Estimated by a model fitted to DFT

## Fm-3m Pt(100) on top of R-3m PdCoO2(01-15)
ML-predicted r2SCAN+rVV10 results
work per unit area to separate the interface into two free surfaces: 3.01 J/m²

## Pm-3n Nb3Au(110) on top of Pm-3n Nb3Sn(110)
ML-predicted r2SCAN+rVV10 results
work per unit area to separate the interface into two free surfaces: 5.22 J/m²

## R-3 Mo3Te4(01-12) on R-3m GaGeTe(0001)
ML-predicted r2SCAN+rVV10 results
remark: this method failed a lab check: work of separation
work per unit area to separate the interface into two free surfaces: 0.19 J/m²

## Fm-3m Co(111) on top of I4/m Nb5Te4(100)
ML-predicted r2SCAN+rVV10 results
work per unit area to separate the interface into two free surfaces: 1.03 J/m²

## Cmce BaB2Se6(001) on top of P21/m HfSe3(001)
ML-predicted r2SCAN+rVV10 results
work per unit area to separate the interface into two free surfaces: 0.27 J/m²

## Pnma PdGe(011) on top of Pmmn RuB2(001)
ML-predicted r2SCAN+rVV10 results
work per unit area to separate the interface into two free surfaces: 2.66 J/m²

## Fm-3m PbSe(100) on top of C2/c Li3TaO4(001)
ML-predicted r2SCAN+rVV10 results
work per unit area to separate the interface into two free surfaces: 0.58 J/m²

## P63/mmc VP(10-10) on top of P-3m1 SrMg2Bi2(0001)
ML-predicted r2SCAN+rVV10 results
remark: this method failed a lab check: work of separation
work per unit area to separate the interface into two free surfaces: 0.85 J/m²

## P-6m2 InSe(0001) on top of Cmcm TlI(111)
ML-predicted r2SCAN+rVV10 results
work per unit area to separate the interface into two free surfaces: 0.22 J/m²

## P4/mmm FePd(001) on top of P63/mmc Pt2Si3(10-10)
ML-predicted r2SCAN+rVV10 results
work per unit area to separate the interface into two free surfaces: 3.53 J/m²

## R-3 Mo3Te4(10-11) on top of R-3m ScAlCO(01-12)
ML-predicted r2SCAN+rVV10 results
remark: this method failed a lab check: work of separation
work per unit area to separate the interface into two free surfaces: 0.64 J/m²

## Ni(111) on OsO2(110) (rutile structure)
ML-predicted r2SCAN+rVV10 results
remark: this method has passed no lab check, and failed one on pairs that react
reversible work per unit area to separate the interface into two free surfaces: 2.48 J/m²

## P63/mcm Sc5Si3(10-10) on top of Pm-3m KTaO3(110)
ML-predicted r2SCAN+rVV10 results
remark: this method failed a lab check: work of separation
work per unit area to separate the interface into two free surfaces: 2.29 J/m²

## Imma BaPbO3(110) on Pn-3m Cu2O(111)
ML-predicted r2SCAN+rVV10 results
work per unit area to separate the interface into two free surfaces: 1.56 J/m²

## Pm-3m TbMg(100) on top of P6/mmm NbAu2(10-10)
ML-predicted r2SCAN+rVV10 results
work per unit area to separate the interface into two free surfaces: 3.62 J/m²

## P63/mmc ZrNi3(0001) on P63/mmc BN(0001)
ML-predicted r2SCAN+rVV10 results
remark: this method failed a lab check: work of separation
work per unit area to separate the interface into two free surfaces: 0.55 J/m²